Estimates, from a fitted model

For each compound: ML-estimated energy gap [eV]; ML-estimated average atomic volume [Å³]; ML-estimated Debye temperature θ_D [K]
Ga<sub>1.45</sub>Sb<sub>0.55</sub>Se<sub>0.06</sub>: 0.65, 23, 227
AuSCl: 1.98, 24, 130
BiTeBrO<sub>3</sub>: 2.77, 18.6, 193
Gd<sub>0.95</sub>Dy<sub>0.05</sub>Ga<sub>3</sub>S<sub>6</sub>: 2.76, 22, 285
Eu<sub>2</sub>Ge<sub>2</sub>O<sub>7</sub>: 3.47, 13.5, 386
Hf<sub>0.18</sub>Ti<sub>0.82</sub>Se<sub>2</sub>: 0.09, 22, 225
Al<sub>2</sub>Ba<sub>6</sub>Se<sub>11</sub>Sn: 2.17, 30, 194
KSc(SO<sub>3</sub>)<sub>2</sub>: 5.55, 15.1, 348